Approximate values from a learned model for materials that may not exist:

| Crystal | Functional | Areal energy density of the interface [J/m^2] |
|---|---|---|
| ScNiSi/zinc oxide (0001) metal-semiconductor junction | ML-r²SCAN | -2.95 |